zirconium carbide (100) (Fm-3m) on a barium titanate (100) (P4mm) substrate | ML-r2SCAN+rVV10 with HSE06 band edges (remark: this method failed a lab check) | Schottky barrier height for holes 2.80 eV
hafnium nitride (100) (Fm-3m) on an InGaN2(100) (Pmc21) [wurtzite (11-20)] substrate | ML-r2SCAN+rVV10 with HSE06 band edges (remark: this method failed a lab check) | Schottky barrier height for holes 1.72 eV
CuAu(001) (P4/mmm) on an yttrium dititanate (110) (Fd-3m) substrate | ML-r2SCAN+rVV10 with HSE06 band edges (remark: this method failed a lab check) | Schottky barrier height for holes 3.85 eV
vanadium nitride (100) (Fm-3m) on a Zr3GeO8(101) (I-42m) substrate | ML-r2SCAN+rVV10 with HSE06 band edges (remark: this method failed a lab check) | Schottky barrier height for holes 3.89 eV